Estimates, from a fitted model

For each compound: ML-estimated volume modulus [GPa]; ML-estimated rigidity [GPa]; ML-estimated melting point [K]; ML-estimated formation enthalpy [eV/atom]; ML-estimated thermal conductivity [W m⁻¹ K⁻¹]
Se6C2O21, 20.4, 12.5, 460, -0.71, 2.0
N0.98O0.02, 2.73, 1.40, 80.3, 0.16, 1.6
Ba2Gd2Zn2Si4O15, 99, 43.2, 1811, -3.22, 1.9
NdMnSbO0.98F0.02 (No. 129), 65, 33.6, 1652, -1.88, 3.7
LiCrMnO4, 113, 55, 1536, -2.23, 3.6
Hg3Sb1.4925In0.1244Bi0.3731Te0.01, 44.7, 11.5, 530, 0.01, 2.0
Ce3Ge4Mo4, 109, 54, 1822, -0.57, 3.3
Mg3Sb1.4925Bi0.3483Cr0.1492Te0.01, 45.2, 16.8, 1195, -0.45, 1.2
KIn(SO4)2, 28.0, 20.2, 1071, -1.83, 2.6
Hf3SiC2, 197, 134, 2973, -0.99, 29
AgIF, 31.6, 9.4, 632, -0.83, 0.60
AlGeW, 175, 107, 1795, -0.16, 14
Cs0.85Rb0.15H1.5, 9.5, 7.2, 643, -0.28, 1.3
CeCuAsO, 105, 45.5, 1738, -1.96, 2.5
ScB0.8613Co0.0087 (Fm-3m), 124, 80, 2006, -0.69, 20
Li4Mo0.05W0.95O5, 91, 58, 1413, -2.35, 2.6
Al1.96Ir0.04O3, 249, 155, 2180, -3.41, 21
Ca1.01Sn1.01Fe0.01Si0.9604Pb0.0196O5, 120, 56, 1837, -2.82, 3.4
Ca50N2, 20.0, 8.7, 1008, -0.14, 80
Y5Ru2O12, 167, 74, 2140, -3.04, 3.5
Ba0.92Ni4Sb7.29Ge4.71, 87, 44.6, 1021, -0.29, 12
Bi4HgS7, 42.7, 18.9, 996, -0.31, 0.71
Pr0.1Fe0.9AsO4, 80, 39.8, 1276, -1.66, 4.8
LaZnO3, 145, 61, 1796, -2.74, 4.2